# Approximate values from a learned model for possibly hypothetical materials

## La3Pt2Ag2Ge4 [Immm]
ML-DFT (r2SCAN) results
enthalpy of formation: -0.87 eV/atom

## Ni5Sb5V4 [No. 225]
ML-DFT (r2SCAN) results
estimated Eg: 0.00 eV

## copper diselenide (010) [Pnnm]/copper vanadium selenide (110) [P-43m] junction
ML-r²SCAN+rVV10 results
remark: this method failed a lab check
work of separation: 0.61 J m-2

## ScMoPb [P4/nmm]
ML-DFT (r2SCAN) results
ωp: 3.64 eV

## Na2Li2B2O5 [Cmcm], (110) surface, from the bulk band edges
ML-hybrid DFT (HSE06) results
E_vac − E_VBM: 5.50 eV

## C2Ta3 [No. 164], (01-14) slab
ML-DFT (r2SCAN) results
WF: 3.90 eV

## interface of Ba0.5Sr0.5HfO3 with strontium stannate on BaSn0.75Ge0.25O3(001)
an ML model of a dielectric-dependent hybrid + spin-orbit coupling results
remark: this method failed a lab check
electron barrier from the first layer into the second layer: -1.97 eV

## amorphous Ga32Se16Ge14La38
ML-r²SCAN+rVV10 results
remark: a learned potential made the glass
modulus of elasticity: 56 GPa

## TiPt5Al [P4/mmm], (101) surface
ML-DFT (r2SCAN) results
specific surface energy: 2.25 J m-2

## La2GaN3 [C2/c]
ML-r²SCAN+rVV10 results
lattice contribution to the thermal conductivity at 300 K (directional average, single isotope per element, r2SCAN + BTE): 2.99 W/(m K)

## B2Cu4O12Sr2Ta [No. 1]
ML-r²SCAN+U results
estimated Eg: 0.54 eV

## magnesium metavanadate (001) [C2/m]/barium metasilicate (001) [P2_12_12_1] junction
ML-r²SCAN+rVV10 results
remark: this method failed a lab check
work of separation: 0.86 J m-2